Estimated by a model fitted to DFT

Q: What does ML-predicted r2SCAN+rVV10 give for hexagonal TiB2(0001)/cubic NdSb(100)?
A: The work of separation (WoS) is 2.52 J/m^2.

Task: estimate the ML-predicted r2SCAN+rVV10 result for cubic Al(100)/tetragonal BaO2(001) (remark: this method failed a lab check: work of separation).
Answer: work of separation (WoS) 2.53 J/m^2

Q: What does ML-predicted r2SCAN+rVV10 give for orthorhombic IrGe(001)/tetragonal Ti2N(111)?
A: The work of separation (WoS) is 3.8 J/m^2.

Q: What does ML-predicted r2SCAN+rVV10 give for tetragonal Nb3B2(110)/cubic TiC(100)?
A: The work of separation (WoS) is 3.73 J/m^2.

Q: What does ML-predicted r2SCAN+rVV10 give for cubic Rh(110)/cubic ZrW2(111)?
A: The work of separation (WoS) is 5.89 J/m^2.

Task: estimate the ML-predicted r2SCAN+rVV10 result for orthorhombic ZrSi(001)/cubic Rh(100).
Answer: work of separation (WoS) 4.9 J/m^2

Task: estimate the ML-predicted r2SCAN+rVV10 result for rhombohedral Ni3Se2(11-20)/cubic GaSb(110) (remark: this method failed a lab check: work of separation).
Answer: work of separation (WoS) 1.9 J/m^2

Q: What does ML-predicted r2SCAN+rVV10 give for C2/c Pd5B2(100) on Pm-3m HoRh(110)?
A: The work of separation (WoS) is 3.16 J/m^2.

Q: What does ML-predicted r2SCAN+rVV10 give for tetragonal PdHg(110)/cubic CoSi2(111)?
A: The work of separation (WoS) is 2.24 J/m^2.

Q: What does ML-predicted r2SCAN+rVV10 give for orthorhombic PtSi(101)/cubic LiTl(100)?
A: The work of separation (WoS) is 2.26 J/m^2.

Task: estimate the ML-predicted r2SCAN+rVV10 result for cubic FeRh(100)/tetragonal Bi2O2Se(101) (remark: this method failed a lab check: work of separation).
Answer: work of separation (WoS) 2.13 J/m^2

Q: What does ML-predicted r2SCAN+rVV10 give for cubic TaIr3(110)/orthorhombic ScSi(010)?
A: The work of separation (WoS) is 5.19 J/m^2.

Task: estimate the ML-predicted r2SCAN+rVV10 result for hexagonal Ti5Si3(0001)/hexagonal La(0001).
Answer: work of separation (WoS) 2.59 J/m^2

Task: estimate the ML-predicted r2SCAN+rVV10 result for hexagonal Hf5Si3(10-10)/cubic CaF2(110) (remark: this method failed a lab check: work of separation).
Answer: work of separation (WoS) 1.31 J/m^2

Task: estimate the ML-predicted r2SCAN+rVV10 result for cubic NbN(100)/tetragonal Ta2Si(211).
Answer: work of separation (WoS) 2.82 J/m^2

Q: What does ML-predicted r2SCAN+rVV10 give for I4/mmm In(110) on I-42d AgInSe2(101) (remark: this method failed a lab check: work of separation)?
A: The work of separation (WoS) is 0.75 J/m^2.

Q: What does ML-predicted r2SCAN+rVV10 give for hexagonal ZrTe(10-11)/trigonal GaPO4(0001) (remark: this method failed a lab check: work of separation)?
A: The work of separation (WoS) is 2.73 J/m^2.

Q: What does ML-predicted r2SCAN+rVV10 give for P4132 Ta3Al2C(110) on R-3 CaSnO3(10-14) (remark: this method failed a lab check: work of separation)?
A: The work of separation (WoS) is 2.21 J/m^2.

Q: What does ML-predicted r2SCAN+rVV10 give for hexagonal Hf5Ge3(10-10)/tetragonal InGaP2(112) [zincblende (110)] (remark: this method failed a lab check: work of separation)?
A: The work of separation (WoS) is 2.66 J/m^2.

Q: What does ML-predicted r2SCAN+rVV10 give for cubic NdCd(110)/hexagonal AuSn(10-11)?
A: The work of separation (WoS) is 2.12 J/m^2.

Q: What does ML-predicted r2SCAN+rVV10 give for I4/mmm In(101) on Pnma Ir3Si4(100)?
A: The work of separation (WoS) is 1.99 J/m^2.

Task: estimate the ML-predicted r2SCAN+rVV10 result for Im-3m Li(110) on Fm-3m Na2Se(110) (remark: this method failed a lab check: work of separation).
Answer: work of separation (WoS) 0.73 J/m^2

Task: estimate the ML-predicted r2SCAN+rVV10 result for Fdd2 Y3Ge5(001) on I4/mmm Rb2HgO2(001) (remark: this method failed a lab check: work of separation).
Answer: work of separation (WoS) 0.33 J/m^2

Task: estimate the ML-predicted r2SCAN+rVV10 result for trigonal TiSe2(0001)/tetragonal CoSn2(110).
Answer: work of separation (WoS) 0.56 J/m^2

Q: What does ML-predicted r2SCAN+rVV10 give for cubic TbZn(100)/orthorhombic ScSi(111)?
A: The work of separation (WoS) is 2.42 J/m^2.

Task: estimate the ML-predicted r2SCAN+rVV10 result for I4/mmm ZrAl3(001) on C2/m NbSb2(001).
Answer: work of separation (WoS) 2.7 J/m^2

Q: What does ML-predicted r2SCAN+rVV10 give for tetragonal YSi2(001)/W(111) [Im-3m]?
A: The work of separation (WoS) is 4.47 J/m^2.

Q: What does ML-predicted r2SCAN+rVV10 give for rhombohedral B13C2(01-12)/trigonal TiS2(0001) (remark: this method failed a lab check: work of separation)?
A: The work of separation (WoS) is 1.68 J/m^2.

Q: What does ML-predicted r2SCAN+rVV10 give for R-3c Zr3O(10-11) on Cmcm ZrSi2(021)?
A: The work of separation (WoS) is 3.3 J/m^2.

Task: estimate the ML-predicted r2SCAN+rVV10 result for trigonal Pr2O3(0001)/trigonal MgBr2(0001).
Answer: work of separation (WoS) 0.39 J/m^2

Q: What does ML-predicted r2SCAN+rVV10 give for P63/m Ti3Se4(10-10) on Ia-3d Y3Al5O12(110) (remark: this method failed a lab check: work of separation)?
A: The work of separation (WoS) is 1.99 J/m^2.

Task: estimate the ML-predicted r2SCAN+rVV10 result for tetragonal AgGaTe2(101)/cubic TmNiSb(110).
Answer: work of separation (WoS) 1.32 J/m^2